# Output of a DFT surrogate (not first-principles results)

Q: What does ML-r2SCAN with HSE06 band edges give for substitutional nitrogen on the phosphorus site in orthorhombic magnesium indium phosphide (MgIn$_2$P$_4$) (Cmc2$_1$) (remark: further charges may be stable)?
A: The ε(0/-) − E$_v$ is 1.32 eV.

Task: estimate the ML-r2SCAN with HSE06 band edges result for substitutional samarium on the calcium site in orthorhombic calcium scandium sulfide (CaSc$_2$S$_4$) (Pnma) (remark: further charges may be stable; 4f levels left out).
Answer: ε(+/0) − E$_v$ 2.23 eV

Q: What does an ML model of a dielectric-dependent hybrid + spin-orbit coupling give for the junction between β-Al$_{1.25}$In$_{0.25}$Ga$_{0.5}$O$_3$ and β-In$_{0.25}$Ga$_{1.75}$O$_3$, coherently strained to ($\bar{2}$01)-oriented β-Al$_{0.5}$Ga$_{1.5}$O$_3$ (remark: this method failed a lab check)?
A: The valence band lineup (β-Al$_{1.25}$In$_{0.25}$Ga$_{0.5}$O$_3$ measured from β-In$_{0.25}$Ga$_{1.75}$O$_3$) is -0.27 eV.

Q: What does ML-r2SCAN with HSE06 band edges give for TaPt2 on InGaP2(001) (remark: this method failed a lab check)?
A: The electron barrier height is 0.82 eV.

Task: estimate the ML-DFT-r2SCAN result for hexagonal rubidium nitride (Rb$_5$N$_6$) (P6$_3$/mcm).
Answer: bulk resistivity at room temperature 91 uOhm cm

Task: estimate the ML-DFT-HSE06 result for K3FeAs2O6 (P-3m1).
Answer: ε$_{inf}$ 3.46

Task: estimate the ML-DFT-r2SCAN result for Ni2MnCu (I-4m2).
Answer: formation enthalpy -0.10 eV per atom

Task: estimate the ML model of a dielectric-dependent hybrid + spin-orbit coupling result for the junction between SrZr$_{0.5}$Hf$_{0.5}$O$_3$ and LaAlO$_3$, coherently strained to (001)-oriented La$_{0.5}$Bi$_{0.5}$ScO$_3$ (remark: this method failed a lab check).
Answer: valence band lineup (SrZr$_{0.5}$Hf$_{0.5}$O$_3$ measured from LaAlO$_3$) -0.62 eV

Q: What does ML-r2SCAN+rVV10 with HSE06 band edges give for the 1L InSe/HfSiS interface (remark: this method failed a lab check)?
A: The electron barrier height is 0.63 eV.

Task: estimate the ML-DFT-r2SCAN result for rhombohedral ordered Hg$_{0.5}$Zn$_{0.5}$Se (R3m).
Answer: formation enthalpy -0.53 eV per atom

Q: What does ML-DFT-HSE06 give for MgNiCrO4 (P-1)?
A: The predicted band gap is 1.87 eV.

Task: estimate the ML-r2SCAN with HSE06's shift result for amorphous B41Si35As24 oxide (remark: a learned potential made the glass; this method failed a lab check).
Answer: predicted optical gap E$_{opt}$ from Tauc extrapolation 5.99 eV

Task: estimate the ML-r2SCAN with HSE06's shift result for amorphous Si31S55Se14 (remark: a learned potential made the glass; this method failed a lab check).
Answer: predicted optical gap E$_{opt}$ from Tauc extrapolation 3.13 eV

Q: What does ML-DFT-r2SCAN give for rhombohedral intermetallic Sr$_2$Rh$_3$Sn (R$\bar{3}$m)?
A: The bulk modulus B is 101 GPa.

Task: estimate the ML-DFT-r2SCAN result for monoclinic Mg$_2$Ge$_2$As$_3$P(11$\bar{1}$) surface (C2).
Answer: surface energy γ 0.71 J m-2

Q: What does ML-r2SCAN+rVV10 give for monoclinic Zn$_3$TeS$_2$ (Cc)?
A: The κ$_L$ (avg., isotopically pure, 300 K, r2SCAN-BTE) is 14.0 W m⁻¹ K⁻¹.

Task: estimate the ML-HSE06 + spin-orbit coupling result for the junction between Al$_{0.75}$Ga$_{0.25}$As and Al$_{0.3125}$Ga$_{0.6875}$As, coherently strained to (110)-oriented GaAs (remark: this method failed a lab check).
Answer: valence band lineup (Al$_{0.75}$Ga$_{0.25}$As measured from Al$_{0.3125}$Ga$_{0.6875}$As) -0.25 eV

Task: estimate the ML-DFT-PBEsol result for Co3Ba (Fm-3m).
Answer: bulk resistivity at room temperature 35.4 uOhm cm

Q: What does an ML model of a dielectric-dependent hybrid + spin-orbit coupling give for the junction between β-AlGaO$_3$ and β-In$_{0.5}$Ga$_{1.5}$O$_3$, coherently strained to (010)-oriented β-Ga$_2$O$_3$ (remark: this method failed a lab check)?
A: The conduction band lineup (β-In$_{0.5}$Ga$_{1.5}$O$_3$ measured from β-AlGaO$_3$) is -1.58 eV.

Task: estimate the ML-DFT-r2SCAN result for monoclinic As$_2$Ta$_4$Ge$_3$C$_3$ (C2/c).
Answer: predicted band gap 0.00 eV

Q: What does ML-DFT-r2SCAN give for orthorhombic intermetallic Ac$_3$Cu(210) surface (Pnma)?
A: The work function is 2.92 eV.

Q: What does ML-r2SCAN with hybrid band edges give for a-YLaO$_3$ in contact with SiGe (remark: a learned potential made the glass; this method failed a lab check)?
A: The conduction-edge offset (YLaO$_3$ minus SiGe) is 2.10 eV.

Task: estimate the ML-DFT-r2SCAN result for N-phase sodium niobium oxide.
Answer: α$_V$/3 at 300 K 13.5 10⁻⁶/K

Q: What does ML-r2SCAN+rVV10 with HSE06 band edges give for the 1L PtS$_2$/RhTe$_2$ interface (remark: this method failed a lab check)?
A: The electron barrier height is 0.88 eV.